A fitted model's guesses for real and hypothetical materials:

formula & symmetry & case & functional & remark & result \\
\hline
K5IO6 & C2/m & - & ML-r2SCAN & - & estimated energy gap 2.4 eV \\
Ti$_{13}$Mo$_6$N$_{21}$ & P-31m & - & ML-r2SCAN & - & ΔH$_f$ -1.4 eV per atom \\
LiMgAlSe$_3$(100) slab & P2$_1$ & - & ML-r2SCAN+D4 & - & ionization energy 6.4 eV \\
CoH$_6$C$_4$O$_6$(001) slab & P2$_1$/c & - & ML-r2SCAN+rVV10 & - & ionization energy 5.2 eV \\
RbSmSe$_2$ & R-3m & at T = 300 K & ML-r2SCAN+rVV10 & - & isotopically pure lattice thermal conductivity 3 W/m-K \\
film of cubic BaNbO$_3$(100) on orthorhombic LaScO$_3$(001) & - & - & ML-r2SCAN+rVV10 with HSE06 band edges & this method failed a lab check & n-SBH 1.9 eV \\
rhombohedral La$_2$GeI$_2$(0001) on an orthorhombic GeSe(001) substrate & - & - & ML-r2SCAN+rVV10 with HSE06 band edges & - & VBO (La$_2$GeI$_2$ relative to GeSe) -0.2 eV \\
InAs–a-Pr$_{0.8}$Y$_{0.2}$O$_{1.09}$N$_{0.27}$ interface & - & - & ML-r2SCAN with hybrid band edges & a learned potential made the glass; this method failed a lab check; 4f levels left out & CBO (Pr$_{0.8}$Y$_{0.2}$O$_{1.09}$N$_{0.27}$ relative to InAs) 2.4 eV \\
Y$_2$CuGe & P2$_1$/m & - & ML-r2SCAN & - & bulk modulus K 77 GPa \\
ordered GeSe$_{0.5}$S$_{1.5}$ & Cm & - & ML-r2SCAN and r2SCAN+rVV10 & - & low-frequency dielectric constant 6.1 \\
monolayer HfSe$_2$/Hf(0001) & - & - & ML-r2SCAN+rVV10 with HSE06 band edges & this method failed a lab check & n-SBH 0.2 eV \\
Fm-3m NaI(100) on Fd-3m LaRh2(111) & - & - & ML-r2SCAN+rVV10 & this method failed a lab check & W$_{sep}$ 0.8 J/m2 \\
amorphous Sn66Hf18Si11Zn5 oxide & - & - & ML-r2SCAN+rVV10 & a learned potential made the glass & E 122 GPa \\
amorphous Si$_7$N$_3$ (2.397 g/cc) & - & - & ML-r2SCAN+rVV10 & a learned potential made the glass & E$_{form}$ -0.4 eV per atom \\
MoPo$_{21}$O$_{17}$ & P4/mmm & - & ML-r2SCAN & - & ΔH$_f$ -0.6 eV per atom \\
LiAlSnS$_4$(110) slab & I-4 & from the bulk band edges & ML-HSE06 & - & ionization energy 7.5 eV \\